Machine-learning estimates, not calculations

Crystal & Symmetry & System & Method & Migration barrier [eV] \\
\hline
CdTe & - & vacancy-mediated Nb diffusion on the Cd sublattice, q=+1 & ML-estimated DFT-r2SCAN & 1.53 \\
rhombohedral LiO$_{3}$Ta & R3c, no. 161 & migration of the S interstitial, q=+2 & surrogate DFT-r2SCAN & 1.23 \\